Machine-learning estimates, not calculations

At the surrogate HSE06 level, substitutional Y on the Mo sublattice paired with an O interstitial in bulk 2H-MoS2 shows a binding energy associated with Y_Mo(-1) + O_i(0) + h⁺ → Y_Mo–O_i(0) of 0.47 eV.

According to estimated HSE06, Fe on Ti's site next to interstitial C in tetragonal SrTiO3 [I4/mcm] (remark: shallow levels aren't counted) has a E(-1/-2) − E_VBM of 3.04 eV.

At the estimated HSE06 level, the In_Hf-La_Hf complex in Hf0.5Zr0.5O2 in hafnia's polar orthorhombic form, with Hf and Zr in alternate (001) planes (remark: shallow levels aren't counted) shows a transition level above valence band (0/-2) of 1.21 eV.

At the ML-predicted HSE06 level, a complex of a P_In substitution and an extra, interstitial O atom in InGaZnO4 [P2/m] (an ordered alloy) (remark: shallow levels aren't counted) shows a +2/0 thermodynamic level (from VBM) of 1.81 eV.

According to estimated HSE06, the Mg_Si-N_Si complex in zinc-blende SiGe (an ordered alloy) has a reaction energy gain for Mg_Si(-2) + N_Si(+1) → Mg_Si–N_Si(-1) of 1.09 eV.

According to ML-predicted HSE06, interstitial K paired with a single Cu interstitial at nearest-neighbour distance in B4 ZnO has an energy lowering upon pairing, Cu_i(+2) + K_i(+1) → Cu_i–K_i(+3) of -0.81 eV.

At the ML-estimated HSE06 level, the Ti-on-Al substitution as a nearest neighbour of a single C atom replacing As in zinc-blende AlAs shows a binding energy (attraction positive) for C_As(-1) + Ti_Al(0) → C_As–Ti_Al(-1) of 0.1 eV.

According to ML-HSE06, the 1NN complex of a single Fe interstitial with an extra Cr atom between lattice sites in monoclinic HfO2 [P21/c] (remark: shallow levels aren't counted) has a transition level for +6/+5 relative to the VBM of 1.31 eV.

According to ML-predicted HSE06, the first-neighbour pair formed by the Ti-on-Al substitution and As at a site normally held by N in wurtzite AlN [P63mc] has a charge-neutral pair binding energy of 0.49 eV.

At the estimated HSE06 level, La substituting for Zr immediately neighbouring substitutional Mo on the Zr site in ZrSiO4 [I41/amd] shows a neutral binding energy of 3.44 eV.

According to estimated HSE06, the Cl_As-Re_Ga complex in zinc-blende GaAs [F-43m] has a binding energy (positive if they attract) (Fermi level at mid-gap) of 0.64 eV.

According to ML-HSE06, the nearest-neighbour configuration of the Fe-on-Zn substitution and one K atom in an interstitial position in zinc-blende ZnS [F-43m] has a binding energy for all-neutral constituents of 0.86 eV.

According to ML-estimated HSE06, substitutional Be on the Si sublattice next to substitutional Ca on the Si sublattice in alpha-quartz SiO2 [P3221] (remark: shallow levels aren't counted) has a depth of the -1/-2 level below the CBM of 4.12 eV.

According to surrogate HSE06, Cu at an interstitial site directly beside the Pt-on-Si substitution in silicon has a binding energy (positive if they attract) (between neutral defects) of 1.04 eV.

At the ML-estimated HSE06 level, Si on P's site next to interstitial H in zinc-blende InP shows a binding energy (attraction positive) for Si_P(-1) + H_i(+1) → Si_P–H_i(0) of 0.84 eV.

According to ML-estimated HSE06, As replacing an O atom next to Ti in place of one Hf atom in hafnon (HfSiO4) (remark: shallow levels aren't counted) has a thermodynamic charge transition level (+3/+2) from the valence band of 1.88 eV.